Surrogate-model predictions

{"compound": "R-3m RbSmO2(10-14)/Immm CsO(011) stack", "method": "ML-predicted r2SCAN+rVV10", "work of separation [J/m²]": 0.26}
{"compound": "Fd-3m LuRh2(100)/Cmmm Nb5B6(010) stack", "method": "ML-predicted r2SCAN+rVV10", "work of separation [J/m²]": 4.84}
{"compound": "Mg(0001) on Ga2O3(0001) (corundum structure)", "method": "ML-predicted r2SCAN+rVV10", "remark": "this method failed a lab check: a work of adhesion's change between two substrates", "work of separation [J/m²]": 1.86}
{"compound": "Fm-3m Pb(100)/P-4m2 Si3Ge(112) [diamond structure (110)] stack", "method": "ML-predicted r2SCAN+rVV10", "remark": "this method failed a lab check: work of separation", "work of separation [J/m²]": 1.37}
{"compound": "I41/a CaZnF4(101)/I41/a CaWO4(101) stack", "method": "ML-predicted r2SCAN+rVV10", "work of separation [J/m²]": 1.75}
{"compound": "Pm-3m PrHg(100)/C2/m Ta2Te3(20-1) stack", "method": "ML-predicted r2SCAN+rVV10", "work of separation [J/m²]": 1.62}
{"compound": "P4/mmm MnPd(110)/Cmce LaOS(110) stack", "method": "ML-predicted r2SCAN+rVV10", "remark": "this method failed a lab check: work of separation", "work of separation [J/m²]": 1.32}
{"compound": "P4/mmm FePt(101) on Cmce CoGe2(110)", "method": "ML-predicted r2SCAN+rVV10", "work of separation [J/m²]": 3.1}
{"compound": "Pnma IrSi(011)/R-3m NaInS2(10-11) stack", "method": "ML-predicted r2SCAN+rVV10", "remark": "this method failed a lab check: work of separation", "work of separation [J/m²]": 0.85}
{"compound": "P4/mmm CoPt(100)/P63mc MgTe(10-10) stack", "method": "ML-predicted r2SCAN+rVV10", "remark": "this method failed a lab check: work of separation", "work of separation [J/m²]": 1.59}
{"compound": "R-3c GaF3(0001)/P-3m1 SnS2(0001) stack", "method": "ML-predicted r2SCAN+rVV10", "work of separation [J/m²]": 0.14}
{"compound": "Pt(001)/orthorhombic perovskite-structured YAlO3(100) stack", "method": "ML-predicted r2SCAN+rVV10", "remark": "this method failed a lab check: a work of adhesion's change between two substrates", "work of separation [J/m²]": 1.58}